{"compound": "Ge3As2Se6", "space_group": "R-3m", "system": "(0001) surface, from the bulk band edges", "method": "ML-hybrid DFT (HSE06)", "VBM depth below vacuum [eV]": 4.86}